Machine-learning estimates, not calculations

We ran estimated r2SCAN+rVV10 on Pmn21 Cu3PSe4(010) covered by Fm-3m CdO(100) and found that its ideal work of separation (W_sep) is 0.55 J m-2.